Q: What does ML-r2SCAN+U give for the (101̄0) surface of CaHO₈Ta₃ (P6₃mc, hexagonal)?
A: The E_surf is 1.2 J/m^2.